{"formula": "Zr3Sn6Zn2", "sg": "Im-3m", "xc": "ML-r2SCAN", "C11 [GPa]": 138}
{"formula": "cobalt beryllium vanadium oxide CoBe2VO4", "sg": "Cm", "xc": "ML-r2SCAN+U", "C11 [GPa]": 353}
{"formula": "BaVZnCu2Au4", "sg": "P21", "xc": "ML-r2SCAN", "C11 [GPa]": 123}
{"formula": "Sr-Zr-Ni compound Sr2Zr6Ni3", "sg": "P-62m", "xc": "ML-r2SCAN", "C11 [GPa]": 110}
{"formula": "Ba5Ge2Sb", "sg": "I4/mcm", "xc": "ML-r2SCAN", "C11 [GPa]": 53}
{"formula": "Ca3Ir4Sn", "sg": "Pmmm", "xc": "ML-r2SCAN", "C11 [GPa]": 183}
{"formula": "V-Cr-Ir-Pd compound V3Cr10Ir9Pd2", "sg": "Pm", "xc": "ML-r2SCAN", "C11 [GPa]": 384}
{"formula": "Rh3Pd4Au4", "sg": "P-1", "xc": "ML-r2SCAN", "C11 [GPa]": 257}